Machine-learning estimates for real and hypothetical materials (not first-principles results):

Sr3Pb4Cu2S8 (P-1), (101) surface
functional: an ML model of the study of adsorption in HSE06+D4 (starting from r2SCAN+rVV10's structures)
adsorption energy of sulfur from HSE06 with the D4 dispersion correction: 0.15 eV

rhombohedral Sc2SCl2 (R-3m, rhombohedral), (10-14)-oriented surface
functional: ML-r²SCAN
E_ad of F using r²SCAN: -2.04 eV

monoclinic AlCrGa10Ru12 (C2/m, monoclinic), (10-1)-oriented surface
functional: ML-RPBE
CH3 adsorption energy (RPBE): 0.68 eV

hexagonal La3Al15Fe6Co4F2 (P6/mmm, hexagonal), (10-10)-oriented surface
functional: ML-RPBE
E_ads(O) from RPBE: -1.87 eV

hexagonal Zr2TiN3 (P63/mmc, hexagonal), (10-13)-oriented surface
functional: an ML model of the study of adsorption in HSE06+D4 (starting from r2SCAN's structures)
adsorption energy of oxygen from HSE06 with the D4 dispersion correction: -2.91 eV

monoclinic Pb4SCl6 (Cm, monoclinic), (010)-oriented surface
functional: an ML model of the study of adsorption in HSE06+D4 (starting from r2SCAN+rVV10's structures)
energy of adsorption of CO from the D4-corrected HSE06 hybrid functional: -0.22 eV

monoclinic Hf3ZrO (Cm, monoclinic), (001)-oriented surface
functional: an ML model of the study of adsorption in HSE06 (starting from r2SCAN's structures)
energy of adsorption of OH from the Heyd–Scuseria–Ernzerhof (HSE06) functional: -2.57 eV

tetragonal Mo3B (P-4m2, tetragonal), (112)-oriented surface
functional: ML-r²SCAN
E_ad of F using r²SCAN: -2.02 eV

Ca2Pd3P (R-3m), (10-14) surface
functional: ML-r²SCAN
E_ad of H using r²SCAN: -0.59 eV

MgIn2GeN4 (Pc), (010) surface
functional: an ML model of the study of adsorption in HSE06+D4 (starting from r2SCAN's structures)
adsorption energy of sulfur from HSE06 with the D4 dispersion correction: -0.69 eV

tetragonal MgZnGe2As4 (I-4, tetragonal), (100)-oriented surface
functional: ML-RPBE
CH3 adsorption energy (RPBE): 0.78 eV

orthorhombic MnGaO3 (Ibca, orthorhombic), (111)-oriented surface
functional: an ML model of the study of adsorption in HSE06 (starting from r2SCAN+rVV10's structures)
O adsorption energy (HSE06): 2.82 eV

tetragonal RhSe4 (P4/mcc, tetragonal), (100)-oriented surface
functional: an ML model of the study of adsorption in HSE06+D4 (starting from r2SCAN's structures)
adsorption energy of hydrogen from HSE06 with the D4 dispersion correction: -0.21 eV

Li5O8 (C2/m), (31-1) surface
functional: an ML model of the study of adsorption in HSE06+D4 (starting from r2SCAN's structures)
adsorption energy of hydrogen from HSE06 with the D4 dispersion correction: -1.58 eV

tetragonal Mg2Pt (I4/mmm, tetragonal), (110)-oriented surface
functional: an ML model of the study of adsorption in HSE06+D4 (starting from r2SCAN's structures)
energy of adsorption of CO from the D4-corrected HSE06 hybrid functional: -1.26 eV

orthorhombic Ru2Co3IrGaSn (Pmn21, orthorhombic), (010)-oriented surface
functional: an ML model of the study of adsorption in HSE06+D4 (starting from r2SCAN's structures)
energy of adsorption of CO from the D4-corrected HSE06 hybrid functional: -1.90 eV

orthorhombic Pd6SnAl (Cmcm, orthorhombic), (010)-oriented surface
functional: ML-RPBE
OH adsorption energy (RPBE): 0.64 eV

tetragonal Co3Si3PdAu2 (P-4m2, tetragonal), (210)-oriented surface
functional: an ML model of the study of adsorption in HSE06 (starting from r2SCAN's structures)
H adsorption energy (HSE06): -0.49 eV

orthorhombic Ni3As2 (Imm2, orthorhombic), (013)-oriented surface
functional: ML-r²SCAN
E_ad of O using r²SCAN: 0.91 eV

tetragonal YRuRh2B (P4/mmm, tetragonal), (102)-oriented surface
functional: ML-BEEF-vdW, on RPBE's structures
CO adsorption energy (BEEF-vdW): -2.46 eV

VHf4N6 (C2/m), (241) surface
functional: an ML model of the study of adsorption in HSE06+D4 (starting from r2SCAN's structures)
adsorption energy of hydrogen from HSE06 with the D4 dispersion correction: -0.46 eV

orthorhombic Sc3Al4 (Immm, orthorhombic), (011)-oriented surface
functional: an ML model of the study of adsorption in HSE06+D4 (starting from r2SCAN's structures)
adsorption energy of hydrogen from HSE06 with the D4 dispersion correction: -0.89 eV

Mg4MnGa4Au6 (Cmcm), (010) surface
functional: ML-r²SCAN
E_ad of O using r²SCAN: -0.37 eV

orthorhombic V2Co3Ga3 (Immm, orthorhombic), (001)-oriented surface
functional: ML-r²SCAN
E_ad of H using r²SCAN: -0.31 eV